# A fitted model's guesses for known or invented materials (not first-principles results)

ML-DFT-r2SCAN run on C6H16GaNO (P21) finished: high-frequency dielectric constant ε_∞ (r2SCAN) = 2.40
ML-DFT-HSE06 run on CuNi₃BiF₁₁ (Cmc2₁) finished: high-frequency relative permittivity = 2.56
an ML model of a learned potential run on amorphous germanium-arsenic-tellurium (14 at.% Ge, 7 at.% As and 79 at.% Te) finished: ρ = 5.44 g cm⁻³
ML-r2SCAN+rVV10 with HSE06 band edges run on Re(0001) on HfO2(100) (polar orthorhombic hafnia structure) finished: E_c − E_F at the interface = 2.09 eV
ML-DFT-r2SCAN run on MgRu₂O₅(201) (C2/m) finished: work function φ = 5.12 eV
ML-r2SCAN+rVV10 with HSE06 band edges run on orthorhombic BaTiO₃(100)/SiS₂(010) finished: VBO (BaTiO₃ relative to SiS₂) = 0.58 eV
ML-r2SCAN+rVV10 with HSE06 band edges run on Sn(100) contact to single-layer α-In₂Se₃ (octahedral In down) (remark: this method failed a lab check) finished: E_c − E_F at the interface = -0.46 eV
ML-DFT-r2SCAN run on K₃Rb₃Zr₁₈NbO₄₁ (I4̄2d) finished: effective mass of holes = 29.4 m_0
ML-DFT-r2SCAN run on a-SiO₂ with a NbY overlayer (remark: a learned potential made the glass) finished: rigid work of separation = 3.01 J/m2
ML-r2SCAN+rVV10 with HSE06 band edges run on MoSe₂(0001)/rhombohedral Al₂O₃(011̄2) finished: VBO (MoSe₂ relative to Al₂O₃) = 2.71 eV
ML-r2SCAN+rVV10 run on HfGe₆Te₁₂As (P4̄3m) finished: E_form = -0.09 eV per atom
ML-DFT-r2SCAN run on V3ZnGa3 (C2/m) finished: predicted energy gap = 0.00 eV
ML-DFT-r2SCAN run on fcc Mg, scandium dissolved at low concentration finished: solution energy referenced to the solute's elemental chemical potential = 0.13 eV
ML-r2SCAN with HSE06 band edges run on Mg₉Al₂P₈ (Cc), O dopant on a P site, in the growth limit that most favours this defect (remark: further charges may be stable) finished: defect formation energy with E_F halfway between the VBM and CBM = 1.08 eV
an ML model of a dielectric-dependent hybrid + SOC run on interface of PbTiₓGe₁₋ₓO₃ (x = 0.5) with SrTiO₃, pseudomorphic on LSAT(001) (remark: this method failed a lab check) finished: VBO (PbTi₀.₅Ge₀.₅O₃ relative to SrTiO₃) = 0.80 eV
ML-r2SCAN+rVV10 run on La₂WO₅(O₂) (Pbca) finished: E_form = -2.96 eV per atom
an ML model of a learned potential run on amorphous Si₁₅.₆Ti₁₄.₃Sc₄.₁O₆₆ finished: ρ = 3.05 g cm⁻³
ML-DFT-HSE06 run on Mg₂LaW₂O₈(AsO₄) (I4₁/a) finished: high-frequency relative permittivity = 3.58
ML-r2SCAN+rVV10 run on amorphous Al₁₉.₂B₁₀La₆.₈Sc₄O₆₀ (remark: a learned potential made the glass) finished: ρ = 3.72 g cm⁻³
ML-r2SCAN+rVV10 run on Sr₂CaAcBi₆Pd₅ (Pm) finished: modulus of elasticity in shear = 22.5 GPa
ML-DFT-r2SCAN run on Y5Zn2In (P63/mcm) finished: E_form = -0.35 eV per atom
ML-r2SCAN+rVV10 run on La₃HgO (Cmmm) finished: bulk modulus B = 67 GPa
ML-r2SCAN+rVV10, quasi-harmonic to first order run on Pd₅Be₄Se (I4/mmm) finished: direction-averaged linear expansion coefficient α_L(300 K) computed with the r2SCAN functional = 12.2 ppm/K
ML-r2SCAN+rVV10 run on AgCrTiS4 (Cm), (010) surface finished: ionisation energy = 5.87 eV
ML-DFT-r2SCAN run on YHf₂B₆(100) (P4mm) finished: surface energy = 2.85 J/m2
ML-DFT-r2SCAN run on BaV2O6 (Pnn2) finished: effective mass of holes = 5.1 m_0
ML-DFT-r2SCAN run on Y₁₁Ga₂₀VO₄₈ (C2) finished: effective mass of holes = 39 m_0
ML-r2SCAN with HSE06 band edges run on BeTe (P6₃mc), S dopant on a Te site, in the growth limit that most favours this defect (remark: further charges may be stable) finished: defect formation energy with E_F halfway between the VBM and CBM = 0.66 eV
ML-HSE06 + SOC run on Zn0.25Cd0.75Se/Zn0.3125Cd0.1875Mg0.5Se on InP(001) (remark: this method failed a lab check) finished: VBO (Zn₀.₂₅Cd₀.₇₅Se relative to Zn₀.₃₁₂₅Cd₀.₁₈₇₅Mg₀.₅Se) = 0.43 eV
ML-DFT-r2SCAN run on amorphous SiO₂–HfO₂ dielectric stack incorporating a layer of Zr–Pr–O with cation fractions of 75% Zr and 25% Pr (remark: a learned potential made the glass; this method failed a lab check; the HfO2 is largely crystalline) finished: shift in threshold voltage = -0.240 V
ML-DFT-r2SCAN run on MgZr3Cu4 (P4/mbm) finished: bulk modulus B = 113 GPa
ML-DFT-r2SCAN run on Ba₅Pd₄S₂ (Immm) finished: E_form = -1.16 eV per atom